Approximate values: calculated results with some random noise added.

Our approximate hybrid DFT (HSE06) estimate of the energy to transfer the dopant from the Si0.5Ge0.5 interior to the interface for In in place of Ge or Si at the interface of Si0.5Ge0.5 on Si(111) (1.95×10¹⁴ per cm²) (remark: the alloy is an ordered stand-in) is 0.04 eV.
The value we adopt for the approximate hybrid DFT (HSE06) metastable Ec − ε(−3/−2) of Sr on Hf's site next to a vacancy of O in HfZrO4 (Pc, an ordered alloy) is -0.52 eV.
The approximate hybrid DFT (HSE06) number for the metastable Ec − ε(−2/−1) of a Mg substitutional on Sc paired with a Sc-site vacancy in cubic Sc2O3 (Ia-3) is about 3.27 eV.
The energy barrier for three-dimensional migration obtained with approximate hybrid DFT (HSE06) for Ti migration by the interstitial mechanism in CaF2 (Fm-3m, fluorite-type, charge +2, unpaired electrons: 2) is 3.33 eV.
The approximate r²SCAN+rVV10 with HSE06 band edges data give the valence band lineup (PdSe2 measured from ZrSe2) for ZrSe2 on PdSe2 (remark: this method failed a lab check: barrier for holes) as -0.04 eV.
Next is a B substitutional on Si paired with F in an interstitial position in zinc-blende Si0.5Ge0.5 (an ordered alloy) (remark: B_Si–F_i(0) can rearrange into a lower defect; B_Si–F_i can rearrange into a lower defect; B_Si(-1) can rearrange into a lower defect; F_i can rearrange into a lower defect), where approximate hybrid DFT (HSE06) puts the association energy for neutral pair from neutral constituents (positive = bound) at 1.20 eV.
For As on Si's site next to Ga on Si's site in alpha-quartz SiO2 (P3221), the approximate hybrid DFT (HSE06) ε(−2/0) − Ev is 5.5 eV.
The approximate hybrid DFT (HSE06) result for the relative solute energy in bulk Si0.5Ge0.5 (solute in bulk Si taken as zero) of an interstitial bromine impurity at the film-substrate interface of Si0.5Ge0.5 on Si(110) (1.19×10¹⁴ per cm²) (remark: another sort of site lies lower; the alloy is an ordered stand-in) is -0.18 eV.
The table lists the approximate r²SCAN+rVV10 with HSE06 band edges valence band lineup (MoTe2 measured from SnS) for SnS on MoTe2 (remark: this method failed a lab check: barrier for holes) as 0.1 eV.
Note on vanadium interstitial migration in wurtzite ZnO (P6_3mc, q = +2, unpaired electrons: 3) (remark: In r2SCAN a form with the displaced host atom further from the guest, or the host further rearranged, lies up to 0.2 eV below the lowest compact form; At the lowest form or the saddle a carrier is only weakly bound, and spreads over much of the supercell): upper limit of the migration energy for three-dimensional diffusion with approximate DFT (r2SCAN) is about 0.98 eV.
